Estimates, from a fitted model

For each compound: ML-estimated energy gap [eV]; ML-estimated thermal conductivity [W/(m K)]; ML-estimated high-frequency dielectric constant
TiTe0.06S1.94 = 0.53, 3.82, 15.1
CdCs5Ge2As5 = 1.19, 0.63, 6.5
Lu0.99Ce0.01PO4 = 8.74, 9.0, 3.05
Ba0.25Mn0.75N = 0.74, 6.1, 10.2
La0.72Lu0.28H3 = 1.99, 3.48, 8.2
CsTc2Br5 (cesium technetium bromide) = 1.99, 0.85, 3.90
EuAg2SnS4 (europium silver tin sulfide) = 1.87, 0.65, 6.6
In0.89Tb0.11VO4 (indium terbium vanadium oxide) = 3.17, 4.82, 3.94
CoKSbSe3 = 1.12, 0.93, 7.1
CuInS0.1Se1.9 = 0.99, 3.36, 8.0
TlInO2 (thallium indium oxide) = 2.38, 2.93, 5.8
Na1.8K0.2O = 3.43, 3.59, 2.67
AlO66 (aluminum oxide) = 3.34, 2.48, 2.60
LiIn2I7 (lithium indium iodide) (Fd-3m) = 2.54, 0.424, 4.32
Sb2Cl4O13 = 4.98, 2.45, 2.93
K4.8Rb1.2HgS4 (potassium rubidium mercury sulfide) = 2.55, 0.84, 3.52
MgNi2TeO6 (P21/c) = 2.95, 5.8, 3.89
CaIn2O2 (calcium indium oxide) = 1.79, 7.3, 7.3
Be0.75Mg0.25F2 (beryllium magnesium fluoride) = 12.03, 8.0, 1.74
Ge2Bi2S4Se = 1.06, 0.71, 13.5
Sr2Ca6W2BrN9 = 2.57, 2.22, 4.90
Cl3PTb2 = 1.93, 1.58, 4.78
Na6MnZn3Br14 = 4.19, 0.66, 2.99
MoTbS4Cl (C2/m) = 1.70, 1.71, 6.1